Values estimated by a neural network for possibly hypothetical materials:

GeAs2O7 (P21), O vacancy, in the growth that favours it most / ML-r²SCAN with HSE06 band edges (remark: further charges may be stable) / formation energy with the Fermi level at midgap: 0.9 eV
W3Sb2O12 (P-3m1), V(W) defect, growth conditions most conducive to defect formation / ML-r²SCAN with HSE06 band edges (remark: further charges may be stable) / formation energy with the Fermi level at midgap: 5.3 eV
NaCa3GeP5 (P31m), P vacancy, in the growth that favours it most / ML-r²SCAN with HSE06 band edges (remark: further charges may be stable) / formation energy with the Fermi level at midgap: 0.9 eV
Ba(BF4)2 (barium tetrafluoroborate) (C2/m), K(Ba) defect, growth conditions most conducive to defect formation / ML-r²SCAN with HSE06 band edges (remark: further charges may be stable) / formation energy with the Fermi level at midgap: -1.7 eV
CdTe (cadmium(II) telluride) (P6422), Sm(Cd) defect, growth conditions most conducive to defect formation / ML-r²SCAN+rVV10 with HSE06 band edges (remark: further charges may be stable) / formation energy with the Fermi level at midgap: 0.7 eV
Y2ScMn3Al2GaSe12 (P-1), Tm(Y) defect, growth conditions most conducive to defect formation / ML-r²SCAN+rVV10 with HSE06 band edges (remark: further charges may be stable) / formation energy with the Fermi level at midgap: 0.1 eV
MgGa2TiO6 (P-3m1), Si(Ga) defect, growth conditions most conducive to defect formation / ML-r²SCAN with HSE06 band edges (remark: further charges may be stable) / formation energy with the Fermi level at midgap: -0.8 eV
Mg2Cd2Te3Se (C2), Sb(Se) defect, growth conditions most conducive to defect formation / ML-r²SCAN+rVV10 with HSE06 band edges (remark: further charges may be stable) / formation energy with the Fermi level at midgap: 1.1 eV
Ga2O2(O2) (C2/m), H(i) defect / an ML model of the study of a defect (r²SCAN, against HSE06's band edges) (remark: further charges may be stable) / mid-gap defect formation energy in the most favourable chemical-potential limit: 1.0 eV
LiAgC2 (P-6m2), B(C) defect, growth conditions most conducive to defect formation / ML-r²SCAN with HSE06 band edges (remark: further charges may be stable) / formation energy with the Fermi level at midgap: 1.8 eV
Ba2MgWO6 (barium magnesium tungstate) (Fm-3m), Nd(Ba) defect, growth conditions most conducive to defect formation / ML-r²SCAN with HSE06 band edges (remark: further charges may be stable) / formation energy with the Fermi level at midgap: -1.0 eV
Bi2Te2S (R-3m), Te(i) defect, growth conditions most conducive to defect formation / ML-r²SCAN+rVV10 with HSE06 band edges (remark: further charges may be stable) / formation energy with the Fermi level at midgap: 1.9 eV
Mg2Al4P2O13 (Pm-3m), Fe on Al's site / an ML model of the study of a defect (r²SCAN, against HSE06's band edges) (remark: further charges may be stable) / mid-gap defect formation energy in the most favourable chemical-potential limit: 0.3 eV
HgZn3Te4 (Pmn21), Te(i) defect, growth conditions most conducive to defect formation / ML-r²SCAN+rVV10 with HSE06 band edges (remark: further charges may be stable) / formation energy with the Fermi level at midgap: 2.1 eV
TlBi3O6 (P-1), H(i) defect / an ML model of the study of a defect (r²SCAN, against HSE06's band edges) (remark: further charges may be stable) / mid-gap defect formation energy in the most favourable chemical-potential limit: 0.1 eV
InGa2P3 (Cc), N(i) defect / an ML model of the study of a defect (r²SCAN, against HSE06's band edges) (remark: further charges may be stable) / mid-gap defect formation energy in the most favourable chemical-potential limit: 3.5 eV